Estimates, from a fitted model

# ML-estimated forbidden gap [electron volts]; ML-estimated bulk modulus [GPa]
MgCuSi4O10 | 3.7 91
LiCr3SO8 | 2.8 95
K3Te3AsO13 | 3.2 58
Na3Ca7MnZn3N9 | 1.5 80
SrLi(ScTe2)3 | 0.9 40.2
InP0.87Sb0.13 | 1.0 65
NbAg3Se2S8 | 1.6 25.5
K2TeF6 | 5.0 22.2
Ca0.47Cd0.53O | 3.5 124
RbY(WO4)2 | 4.3 107
Co0.7Cd0.3O | 2.2 158
Bi3S2NO11 | 3.6 60
Eu0.92Cd0.08Cu2GeS4 | 2.3 65
Ag2MnGeS4 | 2.3 59
FeIO | 1.8 35.0
Al0.9Ga0.1As | 2.2 74
ZnIn2Se3.03Te0.97 | 1.7 36.3
LaLiTeO | 3.0 55
RbNa3Er2Te5 | 1.8 25.0
KNiBr3 | 2.6 19.5
CuAsSe3 | 1.2 29.1
Ho5Re1.88Cl0.12O12 | 1.1 165
RbSmGa2Se5 | 2.3 25.5
Mg5InGaSe8 | 2.7 44.1
K2LiNbS4 | 3.0 18.8
Ba1.95Zn0.05ErPrTe5 | 1.2 36.7
Sr0.7Cu0.5GePb1.05S4 | 2.0 42.2
Y0.99Ca0.01AsO4 | 5.9 141
C2/m MnAg0.05C2S1.95N2 | 4.0 21.3
Gd(YS2)3 | 2.1 78
Zn0.63Mn0.37In2Se4 | 1.7 40.1
Mg2Sb0.6P1.4O7 | 5.9 113